Surrogate-model predictions

{"formula": "monoclinic HfO2", "sg": "P21/c, #14", "case": "fluorine-iron pair (F_O–Fe_Hf)", "xc": "ML-estimated HSE", "binding energy (positive if they attract) (F_O(+1) + Fe_Hf(-2) → F_O–Fe_Hf(-1)) [eV]": 0.93}
{"formula": "β-Ga2O3", "case": "bromine-tin pair (Br_O–Sn_Ga)", "xc": "ML-estimated HSE", "binding energy (positive if they attract) (Fermi level at mid-gap) [eV]": -0.83}
{"formula": "corundum (Al2O3)", "case": "potassium-lithium pair (K_Al–Li_Al)", "xc": "ML-predicted HSE", "binding energy (positive if they attract) (between neutral defects) [eV]": 2.63}
{"formula": "bixbyite In2O3", "sg": "Ia-3", "case": "Zn on In's site next to interstitial C", "xc": "ML-predicted HSE", "binding energy (positive if they attract) (Zn_In(-1) + C_i(+4) → Zn_In–C_i(+3)) [eV]": 3.08}
{"formula": "Si-I", "case": "iodine-magnesium pair (I_Si–Mg_Si)", "xc": "surrogate HSE", "binding energy (positive if they attract) (I_Si(+2) + Mg_Si(-1) → I_Si–Mg_Si(+1)) [eV]": 3.04}
{"formula": "wurtzite GaN", "case": "arsenic-iron pair (As_N–Fe_i)", "xc": "surrogate HSE", "binding energy (positive if they attract) (As_N(0) + Fe_i(+1) → As_N–Fe_i(+1)) [eV]": 0.23}
{"formula": "m-ZrO2", "case": "vacancy-vacancy pair (V_O–V_Zr)", "xc": "ML-predicted HSE", "binding energy (positive if they attract) (Fermi level at mid-gap) [eV]": 3.08}
{"formula": "4H-SiC", "case": "potassium-oxygen pair (K_C–O_i)", "xc": "ML-HSE", "binding energy (positive if they attract) (K_C(+1) + O_i(0) → K_C–O_i(+1)) [eV]": 2.18}
{"formula": "alpha-quartz SiO2", "case": "arsenic-for-silicon substitution next to an interstitial vanadium atom", "xc": "ML-estimated HSE", "binding energy (positive if they attract) (As_Si(+1) + vanadium_i(+2) → As_Si–vanadium_i(+3)) [eV]": -1.8}
{"formula": "sphalerite (ZnS)", "case": "carbon-nitrogen pair (C_Zn–N_i)", "xc": "ML-HSE", "binding energy (positive if they attract) (Fermi level at the conduction band's bottom) [eV]": 0.65}
{"formula": "monoclinic ordered Hf0.5Zr0.5O2", "sg": "Pc, #7", "case": "gallium-silicon pair (Ga_Hf–Si_O), modeled as an ordered alloy", "xc": "ML-predicted HSE", "binding energy (positive if they attract) (Ga_Hf(-1) + Si_O(-2) → Ga_Hf–Si_O(-3)) [eV]": 0.8}
{"formula": "cubic Y2O3", "case": "nitrogen-antimony pair (N_O–Sb_Y)", "xc": "surrogate HSE", "binding energy (positive if they attract) (N_O(-1) + Sb_Y(0) → N_O–Sb_Y(-1)) [eV]": 0.76}